Surrogate-model predictions

ML-predicted r²SCAN+rVV10 gives BaZnOS(010) (Cmcm) with a TaMoN(001) (P4/nmm) overlayer (remark: this method failed a lab check: work of separation) a work of separation of 0.77 J m-2.
ML-predicted r²SCAN+rVV10 predicts that Li2S(110) (Fm-3m) with a Co2MnSi(110) (Fm-3m) overlayer (remark: this method failed a lab check: work of separation) has a work of separation of 1.26 J m-2.
ML-predicted r²SCAN+rVV10 gives V2C(110) (Pbcn) with a ZrGe2(001) (Cmcm) overlayer a work of separation of 4.05 J m-2.
ML-predicted r²SCAN+rVV10 gives P-1 HfZrO4(001) [baddeleyite (001)] on Fm-3m MgS(100) a work of separation of 1.79 J m-2.